A fitted model's guesses for materials that may not exist.

Ca3Al2 [Immm], (001) surface by ML-r2SCAN -> surface energy γ 0.58 J/m^2
In5Pd2Zr4 [P2/m], (411)-oriented surface by ML-r2SCAN -> surface energy γ 1.29 J/m^2
Br3Cd2Cl7Li6 [Cm], (31-1)-oriented surface by ML-r2SCAN+rVV10 -> surface energy γ 0.31 J/m^2
AlInPt2 [P63/mmc], (10-12)-oriented surface by ML-r2SCAN -> surface energy γ 1.38 J/m^2
AlAs3Li3Rh5Y2 [P-4m2], (112)-oriented surface by ML-r2SCAN -> surface energy γ 1.21 J/m^2
Br9S4Ta2Tl5 [P-1], (110)-oriented surface by ML-r2SCAN+rVV10 -> surface energy γ 0.21 J/m^2
Cu2K2Ni15 [R-3m], (10-17)-oriented surface by ML-r2SCAN -> surface energy γ 1.07 J/m^2
NiPaSn [F-43m], (110)-oriented surface by ML-r2SCAN -> surface energy γ 1.55 J/m^2
ORuTi2 [P4/nmm], (110)-oriented surface by ML-r2SCAN -> surface energy γ 1.73 J/m^2
InPt4Sc3 [Pmma], (100)-oriented surface by ML-r2SCAN -> surface energy γ 1.29 J/m^2
CdMg7 [P-6m2], (11-20)-oriented surface by ML-r2SCAN -> surface energy γ 0.71 J/m^2
P3ScSr3V [Pmmn], (031)-oriented surface by ML-r2SCAN -> surface energy γ 0.72 J/m^2
K2SnTe3 [C2/m], (001) surface by ML-r2SCAN -> surface energy γ 0.15 J/m^2
CoRu2Y2 [Cmce], (111)-oriented surface by ML-r2SCAN+rVV10 -> surface energy γ 1.83 J/m^2
C2H10In2Ge4N2O12 [P-1], (-111)-oriented surface by ML-r2SCAN+rVV10 -> surface energy γ 0.74 J/m^2
BPSc3Zr3 [C2/c], (211)-oriented surface by ML-r2SCAN -> surface energy γ 1.56 J/m^2
NaLiCa2Tl2Si2O8F4 [Fdd2], (113) surface by ML-r2SCAN -> surface energy γ 0.82 J/m^2
BBe3W2 [R-3m], (10-14)-oriented surface by ML-PBEsol -> surface energy γ 3.37 J/m^2
In11Na3 [Immm], (011)-oriented surface by ML-r2SCAN+rVV10 -> surface energy γ 0.52 J/m^2
CNi3V3 [Fd-3m], (111)-oriented surface by ML-r2SCAN -> surface energy γ 2.51 J/m^2
AsNaTe2Zr2 [R-3m], (01-15)-oriented surface by ML-r2SCAN+rVV10 -> surface energy γ 0.66 J/m^2
NiTe2 [Pa-3], (100)-oriented surface by ML-r2SCAN -> surface energy γ 0.31 J/m^2
Pb7Pt2S2 [C2/m], (31-3)-oriented surface by ML-r2SCAN -> surface energy γ 0.30 J/m^2
Lu12O42SiTiZr10 [P1], (210)-oriented surface by ML-r2SCAN -> surface energy γ 1.26 J/m^2